Values estimated by a neural network for possibly hypothetical materials (not simulated directly):

When TiSeTe (Pnma) is calculated with ML-r2SCAN+D4, the K0 is 31.7 GPa. We ran ML-r2SCAN+rVV10 on amorphous Hf63Zr21Si16 oxide (remark: a learned potential made the glass) and found that its mass density (ρ) is 7.51 g/cm³. We ran ML-HSE06 + SOC on the In0.6875Al0.125Ga0.1875As0.875Sb0.125/Ga0.75Al0.25Sb interface (substrate: GaSb(001)) (remark: this method failed a lab check) and found that its valence-band offset (first layer minus the second layer) is -0.35 eV. When crystalline Tl on amorphous Al2O3 is calculated with ML-r²SCAN (remark: a learned potential made the glass), the unrelaxed Wad is 0.26 J/m². We ran ML-r2SCAN+rVV10 on Li2HgHfF8 (I-4) and found that its shear modulus of elasticity is 25.3 GPa. When RuAl on an InGaP2(110) substrate is calculated with ML-r²SCAN, the specific interface energy γi is 0.73 J/m². We ran ML-r²SCAN on La2Ga4O9 (Pbam) and found that its shear modulus of elasticity is 54 GPa. We ran ML-r2SCAN+U on CoTi4O8 (C2/m) (remark: without LO-TO splitting) and found that its maximum zone-center phonon frequency (no LO-TO splitting) is 697 1/cm.